Estimates, from a fitted model

For each compound: ML-estimated direct gap [electron-volts]; ML-estimated bulk modulus [gigapascals]; ML-estimated isotropic shear modulus [gigapascals]; ML-estimated static relative permittivity; ML-estimated enthalpy of formation ΔH_f [eV/atom]
La2BaSe4 = 2.43, 55, 27, 17.9, -2.31
Zn0.7Co0.3S = 2.38, 68, 30, 9.5, -0.83
Cs2AgAsBr6 = 2.24, 23.2, 10, 12.7, -1.15
LaV4Br3O10 = 2.50, 38.7, 18, 9.5, -2.37
Ga0.95Al0.05As = 1.59, 74, 46, 12.8, -0.42
SrDyNaSe3 = 3.26, 42.2, 25, 12.4, -2.02
Pb0.5Ca0.5Ti0.995Zn0.005O3 = 3.73, 113, 66, 388, -2.98
CuAsO2 (#62) = 2.40, 45.0, 26, 11.7, -1.03
As7O24RbSr6 = 5.60, 69, 33, 8.9, -2.32
Al0.43Ga0.57As = 2.01, 76, 44, 11.8, -0.51
MnP2O4 = 4.45, 52, 27, 7.0, -2.13
Co3Na3H2O7 = 2.52, 83, 48, 9.7, -1.47
H0.6Hf0.4N0.94 = 3.00, 99, 55, 17.6, -0.82
HoClS = 4.13, 36.9, 20, 10.5, -2.48
Ga4SiC4 = 2.60, 155, 100, 15.0, 0.07
Al2MgTe4 = 2.44, 32.2, 17, 9.3, -0.75
GaP0.96Bi0.04 = 2.13, 85, 52, 11.8, -0.48
Sn3P3Ir = 1.08, 103, 59, 25.0, -0.40
LuBiO3 = 3.61, 87, 46, 34.0, -2.52
Cd3Cs2Se4 = 2.70, 22.7, 11, 10.3, -1.00
MoNCl = 2.21, 57, 40, 10.4, -0.80
PtSrO3 = 2.13, 152, 64, 13.5, -1.77
Ga2Tl2TeS3 = 1.79, 32.1, 16, 22.1, -0.62
Dy1.2Bi0.8Se3 (#12) = 1.26, 51, 26, 40.1, -1.32
Cs2AgBiI5.42Br0.58 = 1.96, 18.9, 8, 12.9, -0.99
PtAl2Cl8 = 3.54, 10.6, 6.2, 3.72, -1.45
In2Fe2S5 = 1.33, 54, 23, 13.8, -0.66
Ga0.85In0.15Sb = 0.71, 55, 31, 16.3, -0.19
Sn0.9In0.1S = 1.29, 33.4, 19, 42.3, -0.49
KNdAl4Se8 = 3.07, 27.7, 16, 11.2, -1.36
SrLiErSe3 = 3.21, 46.9, 28, 13.1, -2.04
PbRb2C2 = 2.19, 20.1, 10, 11.1, 0.11